Estimates for ideal, clean interfaces

Mg(0001) with a Cr3C2(100) overlayer by ML-predicted r2SCAN+rVV10 -> work of separation 2.6 J/m^2
Ta3Al2C(100) with a Ti2Se(100) overlayer by ML-predicted r2SCAN+rVV10 -> work of separation 3.6 J/m^2
Ti5Si3(0001) with a hexagonal Co(0001) overlayer by ML-predicted r2SCAN+rVV10 -> work of separation 4.3 J/m^2
Rh(001)/rock salt-structured VC(001) by ML-predicted r2SCAN+rVV10 (remark: this method has passed no lab check, and failed one on pairs that react) -> work of separation 3.8 J/m^2
Pnnm Pd2B(010) on Pm-3m Ni3Ge(100) by ML-predicted r2SCAN+rVV10 -> work of separation 4.2 J/m^2
Bi2O2Se(112) with a RuO2(101) overlayer by ML-predicted r2SCAN+rVV10 (remark: this method failed a lab check: work of separation) -> work of separation 0.7 J/m^2
Cu(110) with a TiGe2(111) overlayer by ML-predicted r2SCAN+rVV10 -> work of separation 2.7 J/m^2
I4/mcm Co2B(110) on Fm-3m Ag(110) by ML-predicted r2SCAN+rVV10 -> work of separation 2.8 J/m^2
4H SiC(11-20) with a Nb2Se3(10-1) overlayer by ML-predicted r2SCAN+rVV10 (remark: this method failed a lab check: work of separation) -> work of separation 0.6 J/m^2
SrNb4O6(001) with a CuTe(001) overlayer by ML-predicted r2SCAN+rVV10 -> work of separation 1.1 J/m^2
Al6Ge5(10-11) with a RbO(011) overlayer by ML-predicted r2SCAN+rVV10 -> work of separation 0.7 J/m^2
CoSn2(101) with a TiO(001) overlayer by ML-predicted r2SCAN+rVV10 -> work of separation 1.8 J/m^2
hexagonal C(0001) with a TaIrTe4(001) overlayer by ML-predicted r2SCAN+rVV10 -> work of separation 0.3 J/m^2
Li(110) with a Co2AlSi2(0001) overlayer by ML-predicted r2SCAN+rVV10 -> work of separation 2.5 J/m^2
Ag(001)/fluorite-structured NiSi2(110) by ML-predicted r2SCAN+rVV10 (remark: this method has passed no lab check, and failed one on pairs that react) -> work of separation 2 J/m^2
TiH2(101) with a Cr(100) overlayer by ML-predicted r2SCAN+rVV10 -> work of separation 2.6 J/m^2
Ca2AsI(0001) with a Pd13Te3(111) overlayer by ML-predicted r2SCAN+rVV10 (remark: this method failed a lab check: work of separation) -> work of separation 0.8 J/m^2
LaCuO2(01-12) with a Be(0001) overlayer by ML-predicted r2SCAN+rVV10 (remark: this method failed a lab check: work of separation) -> work of separation 1.6 J/m^2
P-3m1 MgO2H2(0001) on Cmc21 Si2N2O(100) by ML-predicted r2SCAN+rVV10 -> work of separation 1 J/m^2
ε-GaSe(0001) with a Cs2PbCl6(111) overlayer by ML-predicted r2SCAN+rVV10 -> work of separation 0.2 J/m^2
ThRh3(111) with a MoC(10-11) overlayer by ML-predicted r2SCAN+rVV10 -> work of separation 3.8 J/m^2
Ca(110) with a Pd3Sn(100) overlayer by ML-predicted r2SCAN+rVV10 -> work of separation 2.9 J/m^2
Ca(111) with a Co2FeAl(111) overlayer by ML-predicted r2SCAN+rVV10 -> work of separation 3.1 J/m^2
CaHCl(001) with a RbMnF3(100) overlayer by ML-predicted r2SCAN+rVV10 -> work of separation 0.4 J/m^2
LaSb5O12(10-14) with a Re(0001) overlayer by ML-predicted r2SCAN+rVV10 (remark: this method failed a lab check: work of separation) -> work of separation 2.5 J/m^2
P-6m2 ZrTe(10-10) on Fm-3m Tl2PtCl6(110) by ML-predicted r2SCAN+rVV10 (remark: this method failed a lab check: work of separation) -> work of separation 0.2 J/m^2
NbSi2(10-10) with an YbIn(100) overlayer by ML-predicted r2SCAN+rVV10 -> work of separation 2.4 J/m^2
NdZn(110) with a Ga(001) overlayer by ML-predicted r2SCAN+rVV10 -> work of separation 2.1 J/m^2
Li3Sb(110) with an Ag(110) overlayer by ML-predicted r2SCAN+rVV10 (remark: this method failed a lab check: work of separation) -> work of separation 1.3 J/m^2
Bi(0001)/rhenium trioxide-structured ReO3(110) by ML-predicted r2SCAN+rVV10 (remark: this method has passed no lab check, and failed one on pairs that react) -> work of separation 0.4 J/m^2
YPd3(111) with a ZrSi(001) overlayer by ML-predicted r2SCAN+rVV10 -> work of separation 3 J/m^2
LaAsTe(001) with a UO3(100) overlayer by ML-predicted r2SCAN+rVV10 -> work of separation 1.3 J/m^2